film of NbN on Si(100), with Sb segregated at the interface
functional: ML-r²SCAN with HSE06 band edges
remark: this method failed a lab check
Schottky barrier Φn: 0.49 eV

film of V2C on c-BN(001)
functional: ML-r²SCAN with HSE06 band edges
remark: this method failed a lab check
Schottky barrier Φn: 3.04 eV

film of IrSn on InGaP2(001)
functional: ML-r²SCAN with HSE06 band edges
remark: this method failed a lab check
Schottky barrier Φn: 0.91 eV

film of ScAl3 on AlAs(110)
functional: ML-r²SCAN with HSE06 band edges
remark: this method failed a lab check
Schottky barrier Φn: 0.71 eV

film of Rh2P on InGaP2(110)
functional: ML-r²SCAN with HSE06 band edges
remark: this method failed a lab check
Schottky barrier Φn: 0.77 eV

film of YCu2 on AlN(000-1)
functional: ML-r²SCAN with HSE06 band edges
remark: this method failed a lab check
Schottky barrier Φn: 2.43 eV

film of Pt2Ge on c-BN(001)
functional: ML-r²SCAN with HSE06 band edges
remark: this method failed a lab check
Schottky barrier Φn: 3.34 eV

Zr3Au on O-terminated diamond(001)
functional: ML-r²SCAN with HSE06 band edges
remark: this method failed a lab check
Schottky barrier Φn: 3.28 eV

Mg3La on β-Ga2O3(100)
functional: ML-r²SCAN with HSE06 band edges
remark: this method failed a lab check
Schottky barrier Φn: -0.02 eV

film of CuSe2 on Ge(110)
functional: ML-r²SCAN with HSE06 band edges
remark: this method failed a lab check
Schottky barrier Φn: 0.44 eV

film of ZrPd3 on 3C-SiC(100)
functional: ML-r²SCAN with HSE06 band edges
remark: this method failed a lab check
Schottky barrier Φn: 0.69 eV

ZrRu on GaP(001)
functional: ML-r²SCAN with HSE06 band edges
remark: this method failed a lab check
Schottky barrier Φn: 0.97 eV

film of Ti2N on InAlAs2(001)
functional: ML-r²SCAN with HSE06 band edges
remark: this method failed a lab check
Schottky barrier Φn: 0.54 eV

film of Sr5Ge3 on AlN(0001)
functional: ML-r²SCAN with HSE06 band edges
remark: this method failed a lab check
Schottky barrier Φn: 1.87 eV

IrO2 on O-terminated diamond(001)
functional: ML-r²SCAN with HSE06 band edges
remark: this method failed a lab check
Schottky barrier Φn: 3.14 eV

Y3Si5 on c-BN(110)
functional: ML-r²SCAN with HSE06 band edges
remark: this method failed a lab check
Schottky barrier Φn: 2.54 eV